* Co<sub>3</sub>Ru/a-ZrO<sub>2</sub> interface: ML-r²SCAN (remark: a learned potential made the glass; this method failed a lab check) WF_eff 4.43 eV
* largely disordered Zr3Ca on amorphous ZrO2: ML-r²SCAN (remark: a learned potential made the glass; this method failed a lab check) WF_eff 3.51 eV
* Bi3V on amorphous ZrO2: ML-r²SCAN (remark: a learned potential made the glass; this method failed a lab check) WF_eff 4.29 eV
* crystalline MoWN<sub>2</sub>/a-SiO<sub>2</sub> interface: ML-r²SCAN (remark: a learned potential made the glass; this method failed a lab check) WF_eff 4.44 eV
* Ag<sub>3</sub>Cr/a-Al<sub>2</sub>O<sub>3</sub> interface: ML-r²SCAN (remark: a learned potential made the glass; this method failed a lab check) WF_eff 4.11 eV
* Al3Co on amorphous ZrO2: ML-r²SCAN (remark: a learned potential made the glass; this method failed a lab check) WF_eff 3.65 eV
* crystalline Hf<sub>3</sub>WN<sub>4</sub>/a-Al<sub>2</sub>O<sub>3</sub> interface: ML-r²SCAN (remark: a learned potential made the glass; this method failed a lab check) WF_eff 4.87 eV
* MnSi3 on amorphous HfO2: ML-r²SCAN (remark: a learned potential made the glass; this method failed a lab check) WF_eff 3.84 eV
* NbSi<sub>3</sub>/a-Al<sub>2</sub>O<sub>3</sub> interface: ML-r²SCAN (remark: a learned potential made the glass; this method failed a lab check) WF_eff 4.15 eV
* crystalline IrHf/a-Al<sub>2</sub>O<sub>3</sub> interface: ML-r²SCAN (remark: a learned potential made the glass; this method failed a lab check) WF_eff 3.96 eV
* Al<sub>3</sub>Ru/a-HfSiO<sub>4</sub> interface, interfacial oxygen 4.5 nm⁻²: ML-r²SCAN (remark: a learned potential made the glass; this method failed a lab check) WF_eff 4.06 eV
* crystalline NbTiN<sub>2</sub>/a-HfO<sub>2</sub> interface, interfacial oxygen 7 nm⁻²: ML-r²SCAN (remark: a learned potential made the glass; this method failed a lab check) WF_eff 5.30 eV